According to ML-r²SCAN+rVV10, a Ru4Pd3(10-17) slab in R-3m, rhombohedral has a surface energy per unit area of 2.3 J/m2.